Surrogate-model predictions

| Compound | Method | Interfacial work of separation [J/m^2] |
|---|---|---|
| titanium diboride (10-11)/tin(100) junction | ML-predicted r2SCAN+rVV10 | 1.83 |
| P-3m1 Hf2N2S(01-11) on I4/mcm KInTe2(110) | ML-predicted r2SCAN+rVV10 | 0.36 |